Approximate values from a learned model for possibly hypothetical materials

formula & space group & functional & bulk modulus [GPa] \\
\hline
ScMnGaFe$_{4}$CoAs$_{2}$ & P$\bar{6}$m2, no. 187 & ML-DFT-r2SCAN & 124 \\